Machine-learning estimates, not calculations

zinc-blende cadmium telluride, Fe–Zr complex (FeCd–ZrCd) | ML-estimated HSE06 | binding energy (positive if they attract) (Fe_Cd(0) + Zr_Cd(+2) → Fe_Cd–Zr_Cd(+2)): 0.15 eV